Estimates, from a fitted model

# ML-estimated lattice contribution to the thermal conductivity [W/(m K)]; ML-estimated Debye temperature [K]
AgMgInSe<sub>3</sub> = 1.1 189
LaCo<sub>4</sub>Sb<sub>12</sub> = 2.4 305
TlSnAsSe<sub>2</sub>S = 0.55 153
Nb0.8Co0.99Pd0.01Sb = 4.1 373
Er<sub>4</sub>AsSe<sub>3</sub> = 9 239
Sr<sub>0.94</sub>Fe<sub>4</sub>Sb<sub>11.88</sub>O<sub>0.2</sub> = 1.7 289
AlGaTe3 = 1.9 196
Cr<sub>0.3</sub>Mn<sub>0.7</sub>P = 12 548
BeSnAs<sub>2</sub> = 17 347
K<sub>11</sub>Sr<sub>3</sub>Zn<sub>2</sub>P<sub>7</sub> = 0.8 232
Sr<sub>5</sub>Ga<sub>2</sub>Sb<sub>6</sub> = 1.0 217
K<sub>6</sub>Cu<sub>4</sub>Hg<sub>3</sub>Ge<sub>5</sub>Te<sub>18</sub> = 0.40 151
Ba<sub>0.736</sub>Ca<sub>0.184</sub>Fe<sub>4</sub>Sb<sub>12.04</sub> = 1.7 293
TbW<sub>6</sub>S<sub>8</sub> = 4.8 292
Sm<sub>2</sub>ISe = 2.5 182
TaNiP = 9 403